Estimates for ideal, clean interfaces

Task: estimate the estimated r²SCAN+rVV10 result for F-43m ErAuSn(110) on Cmc21 BaMgF4(010).
Answer: work of separation 0.81 J/m²